Estimates, from a fitted model

Quick answer: TiFeBi0.66Nd0.34PbO6 has a room-temperature ML-estimated highest zone-centre phonon frequency of 722 cm⁻¹.
Meanwhile, the ML-estimated highest optical phonon frequency of CoCr0.95Nb0.05O4 is 977 wavenumbers.
NbS2O datasheet
ML-estimated highest zone-center phonon frequency (typ.): 760 cm^-1
If I recall correctly, TbTiC has an ML-estimated highest phonon frequency of 470 cm⁻¹.
In what follows, the ML-estimated highest Γ-point phonon frequency of In1.6Tb0.4O3 is taken as 595 wavenumbers.
The ML-estimated highest phonon frequency of Dy0.1MnVBi0.9PbO6 is on the order of 784 cm⁻¹.
Datasheet — KAl
ML-estimated highest zone-center phonon frequency ........ 42.7 meV
The ML-estimated highest zone-centre phonon frequency of Ba3Ga2F12 takes the value 600 cm⁻¹.